Estimates for ideal, clean interfaces

1. TaB2 (10-11) (P6/mmm) on an AlTi4N3 (0001) (P63/mmc) substrate: estimated r²SCAN+rVV10 W_sep 4.85 J/m²